# Predictions of a model fitted to DFT (not simulated directly)

According to ML-DFT-r2SCAN, BaSr5Zn6 (Cmmm) has an interband contribution to ε$_{2}$ at 1 eV of 20.4.
At the ML-DFT-r2SCAN level, Sn8Bi (I4/mmm) shows an interband contribution to ε$_{2}$ at 1 eV of 36.8.
According to ML-DFT-r2SCAN, orthorhombic IrNi$_{3}$Si$_{2}$ (iridium nickel silicide) (#72) has an interband contribution to ε$_{2}$ at 1 eV of 22.5.
At the ML-DFT-r2SCAN level, WB3 (P4/mmm) shows an interband contribution to ε$_{2}$ at 1 eV of 19.6.
At the ML-DFT-r2SCAN level, Dy15Nb5Ga8Ir12 (Fmm2) shows an interband contribution to ε$_{2}$ at 1 eV of 34.4.
According to ML-DFT-r2SCAN, monoclinic intermetallic La$_{2}$Pd$_{2}$Al$_{3}$ (#12) has an interband contribution to ε$_{2}$ at 1 eV of 36.5.
According to ML-DFT-r2SCAN, tetragonal Y$_{2}$RuCoC (yttrium ruthenium cobalt carbide) (#123) has an interband contribution to ε$_{2}$ at 1 eV of 26.3.
At the ML-DFT-r2SCAN level, tetragonal intermetallic WPt$_{12}$Ga$_{3}$ (#123) shows an interband contribution to ε$_{2}$ at 1 eV of 35.6.
At the ML-r²SCAN+rVV10 level, Y4LaS2 (Cmcm) shows an interband contribution to ε$_{2}$ at 1 eV of 25.7.
According to ML-DFT-r2SCAN, hexagonal Mn$_{6}$NbVSb$_{3}$ (manganese niobium vanadium antimonide) (#174) has an interband contribution to ε$_{2}$ at 1 eV of 30.3.
At the ML-DFT-r2SCAN level, rhombohedral Pd$_{3}$Ga$_{2}$S$_{2}$ (palladium gallium sulfide) (#166) shows an interband contribution to ε$_{2}$ at 1 eV of 26.1.
According to ML-DFT-r2SCAN, orthorhombic intermetallic Ti$_{3}$VZn$_{2}$ (#65) has an interband contribution to ε$_{2}$ at 1 eV of 30.8.
At the ML-DFT-r2SCAN level, orthorhombic intermetallic Sc$_{3}$ZnZr$_{4}$ (#25) shows an interband contribution to ε$_{2}$ at 1 eV of 41.0.
At the ML-DFT-r2SCAN level, YAgZnGa2 (I-4m2) shows an interband contribution to ε$_{2}$ at 1 eV of 22.7.
At the ML-DFT-r2SCAN level, tetragonal intermetallic YScCa (#107) shows an interband contribution to ε$_{2}$ at 1 eV of 30.1.
At the ML-DFT-r2SCAN level, CuAu5Si (P4/mmm) shows an interband contribution to ε$_{2}$ at 1 eV of 25.9.
According to ML-DFT-r2SCAN, hexagonal intermetallic YGa$_{2}$Zn (#194) has an interband contribution to ε$_{2}$ at 1 eV of 36.9.
At the ML-DFT-r2SCAN level, tetragonal Y$_{2}$BaO$_{2}$ (yttrium barium oxide) (#139) shows an interband contribution to ε$_{2}$ at 1 eV of 12.1.
At the ML-DFT-r2SCAN level, YPtOAl2 (I4mm) shows an interband contribution to ε$_{2}$ at 1 eV of 23.0.
At the ML-DFT-r2SCAN level, Sc3Zn2Cu6 (Pmmn) shows an interband contribution to ε$_{2}$ at 1 eV of 39.2.
According to ML-DFT-r2SCAN, tetragonal Co$_{5}$NiAs$_{2}$ (cobalt nickel arsenide) (#140) has an interband contribution to ε$_{2}$ at 1 eV of 40.4.
According to ML-DFT-r2SCAN, tetragonal intermetallic MgRh$_{5}$Ta$_{4}$ (#123) has an interband contribution to ε$_{2}$ at 1 eV of 22.4.
According to ML-DFT-r2SCAN, monoclinic intermetallic Y$_{2}$RhAu$_{2}$ (#15) has an interband contribution to ε$_{2}$ at 1 eV of 33.7.
According to ML-DFT-r2SCAN, tetragonal intermetallic NbFe$_{2}$Cu$_{7}$Au$_{10}$ (#123) has an interband contribution to ε$_{2}$ at 1 eV of 42.5.